Crystal  Space group  Method  Resistivity–mean free path product (ρλ) [×10⁻¹⁶ Ω m²]
Sr<sub>2</sub>Zn<sub>11</sub>Ga<sub>2</sub>CuAu<sub>6</sub>  C2/m, #12  ML-r²SCAN  15.9
ZrNiIrGa  I-4m2, #119  ML-r²SCAN  45.6
Ba<sub>6</sub>AgS<sub>5</sub>  C2/m, #12  ML-r²SCAN+rVV10  68
SrRuSb  C2/m  ML-r²SCAN+rVV10  37.3
InAu<sub>3</sub>Cu  P-1, #2  ML-r²SCAN  11.7
BaSc<sub>4</sub>Al<sub>2</sub>GaPt<sub>9</sub>  C222<sub>1</sub>, #20  ML-r²SCAN  24.1
V<sub>2</sub>Ru  I4/mmm, #139  ML-r²SCAN  8.6
EuMgSi<sub>8</sub>Ni<sub>9</sub>Rh<sub>4</sub>  Imm2, #44  ML-r²SCAN  26.5
HfRhPdAu  Pmmm, #47  ML-r²SCAN  54.2
Ca3Zn2Bi2Sb2  C2/m  ML-r²SCAN+rVV10  77
Sc<sub>2</sub>TaS<sub>5</sub>  C2/m, #12  ML-r²SCAN+rVV10  41.2
Mn<sub>9</sub>Al<sub>3</sub>Re<sub>4</sub>Ru<sub>8</sub>  I4/mmm, #139  ML-r²SCAN  24.2
Zn<sub>2</sub>RhCu<sub>3</sub>Ga<sub>4</sub>  P-4m2, #115  ML-r²SCAN  11.5
SrLa<sub>2</sub>Sn<sub>9</sub>  P4/mmm, #123  ML-r²SCAN  11.9
W2CrAl  Immm  ML-r²SCAN  33.0
ZnNi<sub>5</sub>Sb  P4/mmm, #123  ML-r²SCAN  14.6